Surrogate-model predictions

Cmcm Pd3S(001) on Fdd2 Y3Ge5(010)
functional: estimated r2SCAN+rVV10
work of separation W$_{sep}$: 3 J/m^2